A fitted model's guesses for possibly hypothetical materials (not calculations)

orthorhombic Nd2S3(100) covered by tetragonal SnO2(100) by ML-r2SCAN+rVV10 with HSE06 band edges (remark: 4f levels left out) → valence offset (film less substrate) -2.23 eV
La2IrLi (space group P63/mmc) by ML-r2SCAN+rVV10 → predicted band gap 0.00 eV
CuPd2 (space group C2/m) by ML-hybrid DFT (HSE06) → predicted band gap 0.00 eV
CuYSrSeS2 (space group Cmcm), V_S (q = 0), S-rich by ML-r2SCAN+rVV10 → defect formation energy 4.24 eV
a-In24Ag22Se46S8 (at.%) by ML-r2SCAN with HSE06's shift (remark: a learned potential made the glass; this method failed a lab check) → predicted Tauc gap 1.05 eV
Tl6Cl5Br (space group C2/m) by ML-r2SCAN+rVV10 → mean electron mass 0.38 m_e
a-SiO2/a-HfO2 interface with Sn–U oxide interlayer (cation ratio 75:25) by ML-DFT (r2SCAN) (remark: a learned potential made the glass; this method failed a lab check; the HfO2 is largely crystalline) → threshold shift -0.071 V
LuGaB2O6 (space group R-3) by ML-r2SCANh → energy of formation -2.89 eV/atom